Approximate values from a learned model for real and hypothetical materials (not first-principles results)

At the ML-r2SCAN+rVV10, without spin-orbit coupling, over all directions level, ordered Mg<sub>0.5</sub>Zn<sub>0.5</sub>Se in P-4m2 shows an electron band mass of 0.182 m₀.
At the ML-r2SCAN+rVV10 level, Bi<sub>3</sub>SbS<sub>3</sub> in P2<sub>1</sub>/m shows an electron band mass of 0.194 m₀.
According to ML-r2SCAN+rVV10, NaAg<sub>2</sub>YI<sub>6</sub> in R3 has an electron band mass of 1.19 m₀.
At the ML-r2SCAN+rVV10 level, Rb<sub>8</sub>O<sub>4</sub>Cl<sub>3</sub> in P6<sub>3</sub>/mmc shows an electron band mass of 3.3 m₀.
According to ML-r²SCAN, Tl<sub>2</sub>BaPa<sub>2</sub>O<sub>7</sub> in I4/mmm has an electron band mass of 7.5 m₀.
According to ML-r²SCAN, KNaTiF<sub>6</sub> in Pnma has an electron band mass of 41 m₀.
At the ML-r²SCAN level, Rb<sub>3</sub>SiF<sub>7</sub> in P4/mbm shows an electron band mass of 0.53 m₀.
At the ML-r²SCAN level, Rb<sub>2</sub>KGa<sub>3</sub>F<sub>12</sub> in R-3m shows an electron band mass of 0.56 m₀.
At the ML-r²SCAN level, Ga7BN8 in Cm shows an electron band mass of 0.243 m₀.
According to ML-r²SCAN, Sr<sub>5</sub>TaNbO<sub>10</sub> in P2<sub>1</sub> has an electron band mass of 1.60 m₀.
According to ML-r²SCAN, Ca<sub>3</sub>SF<sub>3</sub> in R-3 has an electron band mass of 1.70 m₀.
At the ML-r²SCAN level, RbCs3H4 in I4/mmm shows an electron band mass of 0.52 m₀.
According to ML-r2SCAN+rVV10, CuInSn<sub>2</sub>SiN<sub>4</sub> in P2<sub>1</sub> has an electron band mass of 0.54 m₀.
At the ML-r²SCAN level, VB4O12 in Pm shows an electron band mass of 16.8 m₀.
According to ML-r²SCAN, Zr<sub>3</sub>B<sub>2</sub>RhN<sub>6</sub>Cl<sub>3</sub> in Cm has an electron band mass of 0.86 m₀.
At the ML-HSE06 with spin-orbit coupling where it matters, over all directions level, Ca<sub>2</sub>ZrSnN<sub>4</sub> in P2/m shows an electron band mass of 0.41 m₀.